crystal	symmetry	method	ω_p,max [eV]
Au₂Cu₃In₂Sc₈	#2	ML-r2SCAN	2.39
YTi2CoNi	I4mm	ML-r2SCAN	3.67
LaMg8Zn4	I4/mmm	ML-r2SCAN	5.50
Cr₃Si₃Mo₄Ir₂	#12	ML-r2SCAN	3.00